{"compound": "Cu1 K2 O7 P2", "space_group": "P-421m", "method": "ML-r²SCAN", "mh [m₀]": 8.6}
{"compound": "Cd1 Fe1 Nb1 O4", "space_group": "C2/m", "method": "ML-r2SCAN+U", "mh [m₀]": 5.3}
{"compound": "C2 Cl2 O2", "space_group": "Pbca", "method": "ML-r2SCAN+rVV10", "mh [m₀]": 5.7}
{"compound": "Cd2 Cs12 Ge1 S10 Sn1", "space_group": "P1", "method": "ML-r2SCAN+rVV10", "mh [m₀]": 7.5}
{"compound": "Br8 Mg3 Sr1", "space_group": "C2/m", "method": "ML-r2SCAN+rVV10", "mh [m₀]": 2.06}
{"compound": "rubidium tetraselenotungstate", "space_group": "Pnma", "method": "ML-r2SCAN+rVV10", "mh [m₀]": 1.18}
{"compound": "Bi4 Ca12 N3 P1", "space_group": "Im-3m", "method": "ML-r2SCAN+rVV10", "mh [m₀]": 0.259}
{"compound": "Sc2NiTiO6", "space_group": "R3", "method": "ML-r2SCAN+U", "mh [m₀]": 9.2}
{"compound": "Cs1 K2 O6 Rb1 Sn2", "space_group": "P1", "method": "ML-r²SCAN", "mh [m₀]": 9.8}
{"compound": "Ba3 Br2 O5 Y2", "space_group": "I4/mmm", "method": "ML-r²SCAN", "mh [m₀]": 1.97}
{"compound": "Ca1 Ir1 O4", "space_group": "Cmc21", "method": "ML-r²SCAN", "mh [m₀]": 3.12}
{"compound": "Cu6ZrWS8", "space_group": "F-43m", "method": "ML-r2SCAN, averaged at 300 K, over all directions", "direction-averaged hole mass [m₀]": 1.30}
{"compound": "Ca1 Mg1 O4 Sn1", "space_group": "Imma", "method": "ML-r²SCAN", "mh [m₀]": 2.96}
{"compound": "Ca3CdBr4F4", "space_group": "P-1", "method": "ML-r2SCAN+rVV10", "mh [m₀]": 2.69}
{"compound": "Ca1 Mg3 N6 Pa2", "space_group": "Cc", "method": "ML-r²SCAN", "mh [m₀]": 1.71}
{"compound": "topaz-type Al2GeO4F2", "method": "ML-r²SCAN", "mh [m₀]": 2.41}